cadmium selenide (CdSe) (No. 186), substitutional cobalt impurity at the cadmium site (CoCd), defect formation energy minimized over growth conditions / ML-r2SCAN+rVV10 with HSE06 band edges (remark: further charges may be stable) / formation energy with Fermi level at valence band top (charge +2) 0.8 eV
CsKSiTe2S (No. 2), substitutional nitrogen impurity at the sulfur site (NS), defect formation energy minimized over growth conditions / ML-r2SCAN+rVV10 with HSE06 band edges (remark: further charges may be stable) / formation energy with Fermi level at valence band top (charge +2) 2.6 eV
LiMgCdGaO4 (P2/m), Cd vacancy, in the growth that favours it most / ML-r2SCAN with HSE06 band edges (remark: further charges may be stable) / formation energy with Fermi level at valence band top (charge +2) 2.7 eV
Li8N2Se (No. 109), substitutional carbon impurity at the nitrogen site (CN), defect formation energy minimized over growth conditions / ML-r2SCAN with HSE06 band edges (remark: further charges may be stable) / formation energy with Fermi level at valence band top (charge +2) 0.1 eV
KLaO2 (No. 166), substitutional nitrogen impurity at the oxygen site (NO), defect formation energy minimized over growth conditions / ML-r2SCAN with HSE06 band edges (remark: further charges may be stable) / formation energy with Fermi level at valence band top (charge +2) -0.8 eV
Cd3MgTe4 (I-42m), Mg vacancy, in the growth that favours it most / ML-r2SCAN+rVV10 with HSE06 band edges (remark: further charges may be stable) / formation energy with Fermi level at valence band top (charge +2) 1.4 eV
CaThV2O8 (No. 119), substitutional nickel impurity at the calcium site (Ni(Ca)), defect formation energy minimized over growth conditions / ML-r2SCAN with HSE06 band edges (remark: further charges may be stable) / formation energy with Fermi level at valence band top (charge +2) -0.4 eV
potassium telluride (K2Te) (No. 225), substitutional nitrogen impurity at the tellurium site (NTe), defect formation energy minimized over growth conditions / ML-r2SCAN+rVV10 with HSE06 band edges (remark: further charges may be stable) / formation energy with Fermi level at valence band top (charge +2) 1.5 eV
K4FeTeSe4 (No. 109), selenium vacancy (VSe), defect formation energy minimized over growth conditions / ML-r2SCAN+rVV10 with HSE06 band edges (remark: further charges may be stable) / formation energy with Fermi level at valence band top (charge +2) 0.5 eV
SrMg2S3 (P-3m1), V on Mg's site, in the growth that favours it most / ML-r2SCAN with HSE06 band edges (remark: further charges may be stable) / formation energy with Fermi level at valence band top (charge +2) -1.8 eV
SrAgSeF (No. 129), substitutional gadolinium impurity at the silver site (GdAg), defect formation energy minimized over growth conditions / ML-r2SCAN+rVV10 with HSE06 band edges (remark: further charges may be stable) / formation energy with Fermi level at valence band top (charge +2) 0.5 eV
MgCd3O4 (P-43m), C on O's site, in the growth that favours it most / ML-r2SCAN with HSE06 band edges (remark: further charges may be stable) / formation energy with Fermi level at valence band top (charge +2) 2.0 eV
Ba5SrO6 (No. 12), substitutional nickel impurity at the strontium site (NiSr), defect formation energy minimized over growth conditions / ML-r2SCAN with HSE06 band edges (remark: further charges may be stable) / formation energy with Fermi level at valence band top (charge +2) 0.6 eV
Be4ZnS5 (No. 160), beryllium self-interstitial (Be(i)), defect formation energy minimized over growth conditions / ML-r2SCAN with HSE06 band edges (remark: further charges may be stable) / formation energy with Fermi level at valence band top (charge +2) -0.7 eV
strontium hydride (SrH2) (No. 62), substitutional silver impurity at the strontium site (AgSr), defect formation energy minimized over growth conditions / ML-r2SCAN with HSE06 band edges (remark: further charges may be stable) / formation energy with Fermi level at valence band top (charge +2) 1.1 eV
NdAgS2 (No. 14), substitutional zirconium impurity at the neodymium site (ZrNd), defect formation energy minimized over growth conditions / ML-r2SCAN with HSE06 band edges (remark: further charges may be stable) / formation energy with Fermi level at valence band top (charge +2) 0.1 eV
CaSc2S4 (Pnma), Ge on Sc's site, in the growth that favours it most / ML-r2SCAN with HSE06 band edges (remark: further charges may be stable) / formation energy with Fermi level at valence band top (charge +2) 0.1 eV
Zn2TiO4(TeO3) (No. 4), oxygen vacancy (VO), defect formation energy minimized over growth conditions / ML-r2SCAN with HSE06 band edges (remark: further charges may be stable) / formation energy with Fermi level at valence band top (charge +2) -3.0 eV
LuBiO3 (No. 161), lutetium self-interstitial (Lu(i)), defect formation energy minimized over growth conditions / ML-r2SCAN with HSE06 band edges (remark: further charges may be stable) / formation energy with Fermi level at valence band top (charge +2) 0.7 eV
olivine-type Mg2GeS4, substitutional tin impurity at the magnesium site (SnMg), defect formation energy minimized over growth conditions / ML-r2SCAN with HSE06 band edges (remark: further charges may be stable) / formation energy with Fermi level at valence band top (charge +2) -2.3 eV
BaNbSbO6 (No. 163), substitutional nitrogen impurity at the oxygen site (NO), defect formation energy minimized over growth conditions / ML-r2SCAN with HSE06 band edges (remark: further charges may be stable) / formation energy with Fermi level at valence band top (charge +2) 0.6 eV
Ag2Al2OS3 (No. 5), antisite oxygen on the aluminum sublattice (OAl), defect formation energy minimized over growth conditions / ML-r2SCAN with HSE06 band edges (remark: further charges may be stable) / formation energy with Fermi level at valence band top (charge +2) 3.5 eV
In3AlP4 (No. 215), phosphorus self-interstitial (P(i)), defect formation energy minimized over growth conditions / ML-r2SCAN with HSE06 band edges (remark: further charges may be stable) / formation energy with Fermi level at valence band top (charge +2) 1.9 eV
Ca5ZnSe6 (No. 12), zinc vacancy (VZn), defect formation energy minimized over growth conditions / ML-r2SCAN with HSE06 band edges (remark: further charges may be stable) / formation energy with Fermi level at valence band top (charge +2) 1.2 eV
molybdenum trioxide (MoO3) (No. 33), substitutional nitrogen impurity at the oxygen site (NO), defect formation energy minimized over growth conditions / ML-r2SCAN with HSE06 band edges (remark: further charges may be stable) / formation energy with Fermi level at valence band top (charge +2) 0.4 eV
Sr2TiSiO6 (No. 5), oxygen vacancy (VO), defect formation energy minimized over growth conditions / ML-r2SCAN with HSE06 band edges (remark: further charges may be stable) / formation energy with Fermi level at valence band top (charge +2) -6.0 eV
cubic perovskite magnesium metastannate, oxygen self-interstitial (O(i)), defect formation energy minimized over growth conditions / ML-r2SCAN with HSE06 band edges (remark: further charges may be stable) / formation energy with Fermi level at valence band top (charge +2) 1.5 eV
pyrochlore thulium titanate, substitutional magnesium impurity at the thulium site (MgTm), defect formation energy minimized over growth conditions / ML-r2SCAN with HSE06 band edges (remark: further charges may be stable) / formation energy with Fermi level at valence band top (charge +2) 0.5 eV
Bi2Se2S (Pnma), Tm on Bi's site, in the growth that favours it most / ML-r2SCAN+rVV10 with HSE06 band edges (remark: further charges may be stable) / formation energy with Fermi level at valence band top (charge +2) 0.2 eV
calcium titanium silicate (CaTiSiO5) (No. 15), substitutional lithium impurity at the calcium site (LiCa), defect formation energy minimized over growth conditions / ML-r2SCAN with HSE06 band edges (remark: further charges may be stable) / formation energy with Fermi level at valence band top (charge +2) 0.2 eV
Hg2TmVO6 (No. 36), thulium vacancy (Vac(Tm)), defect formation energy minimized over growth conditions / ML-r2SCAN with HSE06 band edges (remark: further charges may be stable) / formation energy with Fermi level at valence band top (charge +2) 3.3 eV
Mn2TeS (No. 160), tellurium self-interstitial (Te(i)), defect formation energy minimized over growth conditions / ML-r2SCAN+rVV10 with HSE06 band edges (remark: further charges may be stable) / formation energy with Fermi level at valence band top (charge +2) 1.3 eV